Neural-network predictions for real and hypothetical materials (not first-principles results):

ML-HSE06 run on NdKS₂ [R3̄m], F dopant on a S site (FS) (remark: further charges may be stable; 4f levels left out) finished: trap level E_t − E_v (1+/0) = 3.1 eV
ML-HSE06 run on WLa₂BaO₇ [P2₁/c], vacancy on the W sublattice (VW) (remark: further charges may be stable) finished: trap level E_t − E_v (1+/0) = 1.5 eV
ML-r²SCAN with HSE06 band edges run on MgBiPO₅ [P2₁/c], vacancy on the Bi sublattice (VBi) (remark: further charges may be stable) finished: trap level E_t − E_v (1+/0) = 1.2 eV
ML-HSE06 run on CaZrV2O8 [I-4m2], Nb on Zr's site (remark: further charges may be stable) finished: trap level E_t − E_v (1+/0) = 3.1 eV
ML-HSE06 run on Be₃ZnSe₄ [P4̄3m], Ag dopant on a Zn site (AgZn) (remark: further charges may be stable) finished: trap level E_t − E_v (1+/0) = 0.1 eV
ML-DD-RSH-CAM run on Nb₈Ga₇ScO₃₂ [Cm], vacancy on the Nb sublattice (VNb) (remark: further charges may be stable) finished: trap level E_t − E_v (1+/0) = 2.4 eV
ML-r²SCAN+rVV10 with HSE06 band edges run on Ag2MgGeTeSe3 [Cm], Sb on Ge's site (remark: further charges may be stable) finished: trap level E_t − E_v (1+/0) = 0.6 eV
ML-HSE06 run on Nb2Pd3Se8 [Pbam], Nb on Pd's site (remark: further charges may be stable) finished: trap level E_t − E_v (1+/0) = 0.9 eV
ML-DD-RSH-CAM run on SrGdBPtO₆ [R3̄], Pt-on-Sr antisite defect (PtSr) (remark: further charges may be stable) finished: trap level E_t − E_v (1+/0) = 1.8 eV
ML-HSE06 run on Ba2SrO3 [Immm], Ho on Sr's site (remark: further charges may be stable; 4f levels left out) finished: trap level E_t − E_v (1+/0) = 3.6 eV
ML-r²SCAN with HSE06 band edges run on BaSi₆ON₈ [Imm2], F dopant on an O site (FO) (remark: further charges may be stable) finished: trap level E_t − E_v (1+/0) = 3.6 eV
ML-DD-RSH-CAM run on Cs₂Se₃ [Cmc2₁], Cl dopant on a Se site (ClSe) (remark: further charges may be stable) finished: trap level E_t − E_v (1+/0) = 0.9 eV
ML-DD-RSH-CAM run on ScTaO₄ (scandium tantalate) [Pnc2], Zr dopant on a Sc site (ZrSc) (remark: further charges may be stable) finished: trap level E_t − E_v (1+/0) = 5.7 eV
ML-r²SCAN with HSE06 band edges run on In₅YAs₆ [Cm], interstitial In (Inᵢ) (remark: further charges may be stable) finished: trap level E_t − E_v (1+/0) = 0.7 eV
ML-r²SCAN with HSE06 band edges run on TaTlS₃ [Pnma], Tc dopant on a Ta site (TcTa) (remark: further charges may be stable) finished: trap level E_t − E_v (1+/0) = 0.4 eV
ML-HSE06 run on Li₃GaN₂ (lithium gallium nitride) [P2₁/c], Ga-on-N antisite defect (GaN) (remark: further charges may be stable) finished: trap level E_t − E_v (1+/0) = 1.7 eV